Machine-learning estimates, not calculations

- LiCoO2 (0001)/SiSe2 (100): ML-predicted r2SCAN+rVV10 work of interfacial separation 0.2 J m⁻²
- YGa2 (10-11)/CuS2 (110): ML-predicted r2SCAN+rVV10 work of interfacial separation 2.5 J m⁻²
- Tl (0001)/Pd (111): ML-predicted r2SCAN+rVV10 work of interfacial separation 2.6 J m⁻²
- Fe (110)–VSi-ended A15-structured V3Si (001) interface: ML-predicted r2SCAN+rVV10 (remark: this method has passed no lab check, and failed one on pairs that react) work of separation (WoS) 4.7 J m⁻²
- Ta (110)/SnTe (111): ML-predicted r2SCAN+rVV10 (remark: this method failed a lab check: work of separation) work of interfacial separation 2.6 J m⁻²
- Ca (100)/MgAu (110): ML-predicted r2SCAN+rVV10 work of interfacial separation 1.6 J m⁻²
- SrAg5 (0001)/HoAs (100): ML-predicted r2SCAN+rVV10 work of interfacial separation 1.4 J m⁻²
- Immm CsS(101) on I-42d SiO2(100): ML-predicted r2SCAN+rVV10 work of interfacial separation 0.8 J m⁻²
- RbHoS2 (0001)/rhombohedral MoS2 (0001): ML-predicted r2SCAN+rVV10 work of interfacial separation 0.2 J m⁻²
- P63/mmc Mg(0001) on P4/nmm LaOF(100): ML-predicted r2SCAN+rVV10 (remark: this method failed a lab check: work of separation) work of interfacial separation 0.7 J m⁻²
- Ti3Se4 (10-10)/InSe (0001) (P-6m2): ML-predicted r2SCAN+rVV10 (remark: this method failed a lab check: work of separation) work of interfacial separation 0.6 J m⁻²
- I4/m Nb4N5(001) on Cmc21 MoP2(010): ML-predicted r2SCAN+rVV10 work of interfacial separation 1.4 J m⁻²
- Fm-3m PbS(110) on Fm-3m Rb2Te(111): ML-predicted r2SCAN+rVV10 work of interfacial separation 0.4 J m⁻²
- R-3m RbLaO2(0001) on Fm-3m Na2Se(110): ML-predicted r2SCAN+rVV10 work of interfacial separation 0.2 J m⁻²
- Nb (100)/NbAs (103): ML-predicted r2SCAN+rVV10 work of interfacial separation 3.6 J m⁻²
- ThN (100)/BaNb4O6 (001): ML-predicted r2SCAN+rVV10 work of interfacial separation 2.2 J m⁻²
- ZnSnF6 (01-12)/HfO2 (011) (Pbca): ML-predicted r2SCAN+rVV10 work of interfacial separation 0.9 J m⁻²
- Ru (10-10)/TmIn3 (100): ML-predicted r2SCAN+rVV10 work of interfacial separation 3.5 J m⁻²
- SnSe2 (0001)/AlP (100): ML-predicted r2SCAN+rVV10 work of interfacial separation 0.4 J m⁻²
- VB2 (10-11)/BAs (110): ML-predicted r2SCAN+rVV10 (remark: this method failed a lab check: work of separation) work of interfacial separation 2 J m⁻²
- Ti3O (0001)/TmTl (111): ML-predicted r2SCAN+rVV10 work of interfacial separation 3 J m⁻²
- Os(0001) on B-ended ReB2(0001) (rhenium diboride structure): ML-predicted r2SCAN+rVV10 (remark: this method has passed no lab check, and failed one on pairs that react) work of separation (WoS) 4.6 J m⁻²
- CuAl2 (101)/RbBr (100): ML-predicted r2SCAN+rVV10 (remark: this method failed a lab check: work of separation) work of interfacial separation 0.3 J m⁻²
- Cu2CdSiTe4 (001)/cubic SrZrO3 (110): ML-predicted r2SCAN+rVV10 work of interfacial separation 0.7 J m⁻²